Approximate values: calculated results with some random noise added.

Approximate r²SCAN+rVV10 | monolayer MoSSe (Se side down) on Mg(10-10) | unrelaxed interfacial cleavage energy | about 0.4 J/m²
The approximate r²SCAN with hybrid band edges functional places the conduction band offset (Nb0.6Hf0.4O2.3 relative to Si) for amorphous Nb0.6Hf0.4O2.3/Si (remark: a learned potential made the glass; this method failed its lab check) at -0.06 eV.
Question: For nitrogen hopping between interstitial positions in rutile GeO2 (q = -1), what is the 3D migration barrier in approximate r2SCAN? Answer: 2.0 eV.
The approximate r²SCAN with hybrid band edges value of the conduction band offset (Ca0.9Sc0.1O1.05 relative to Ge) for amorphous Ca0.9Sc0.1O1.05/Ge (remark: a learned potential made the glass; this method failed its lab check) is about 2.0 eV.
For the AlxGa1−xSb (x = 0.3125)–Al0.4375Ga0.5625As0.3125Sb0.6875 heterointerface on GaSb(001), approximate HSE06 with spin–orbit coupling gives the Ec(Al0.4375Ga0.5625As0.3125Sb0.6875) - Ec(Al0.3125Ga0.6875Sb) as -0.21 eV.
The approximate r²SCAN+rVV10 with HSE06 band edges data give the Schottky barrier to the conduction band for the NdHg (100) [Pm-3m]/YOF (0001) [R-3m] interface (remark: this method failed a lab check: a barrier's change between two metals on one substrate; 4f levels left out) as about 0.8 eV.
The approximate HSE06 data give the E(solute at interface) − E(solute in bulk Si0.5Ge0.5) for interfacial Cl_i in Si0.5Ge0.5/Si(110) (at a coverage of 1.19 × 10¹⁴ atoms cm⁻²) (remark: the alloy is an ordered stand-in) as about 0.0 eV.
Here the (1-/0) charge transition level above the VBM for a calcium–strontium defect pair (Ca_La–Sr_La) in rhombohedral LaAlO3 (R-3c, rhombohedral) is given by approximate PBE0 as about 0.71 eV.
Using approximate r2SCAN, we find that the work of separation with slabs frozen at the interface geometry for the crystalline TaWC2–amorphous ZrO2 interface (remark: a learned potential made the glass) is about 1.50 J/m².
The entry for B-doped Ti at 800 K records the approximate r2SCAN minimum segregation energy as about -1.13 eV.
Approximate r2SCAN minimum segregation energy for Fe-doped Ni at 600 K: about 0.02 eV.
Approximate r2SCAN puts the (1+/2+) charge transition level above the VBM for C on Ga's site next to S on N's site in wurtzite GaN (P63mc) at about 1.7 eV.
The approximate r²SCAN+rVV10 with HSE06 band edges functional places the Schottky barrier to the conduction band for the LaCuO3 (01-12) [R-3c]/Mg3Sb2 (0001) [P-3m1] interface (remark: this method failed a lab check: a barrier's change between two metals on one substrate) at about 0.3 eV.
This section concerns Ge on Y's site next to N on O's site in cubic Y2O3 (Ia-3), whose (3+/4+) charge transition level above the VBM in approximate HSE06 is about 1.5 eV.
According to approximate r2SCAN, the metastable (1+/2+) charge transition level above the VBM for In on Sn's site next to N on O's site in rutile SnO2 (P42/mnm) equals about 0.16 eV.
The predicted metastable (1-/0) charge transition level above the VBM for Ge on Y's site next to N on O's site in cubic Y2O3 (Ia-3), using approximate HSE06, is 4.20 eV.
When MoSSe/HfSSe bilayer (remark: this method failed a lab check: barrier for holes) is treated with approximate r²SCAN+rVV10 with HSE06 band edges, the Ev(HfSSe) - Ev(MoSSe) is -0.66 eV.
Method: approximate HSE06 with spin–orbit coupling; property: Ec(InAs0.9375P0.0625) - Ec(In0.25Al0.75Sb); structure: In0.25Al0.75Sb/InAs0.9375P0.0625 on AlSb(001); value: -1.19 eV.
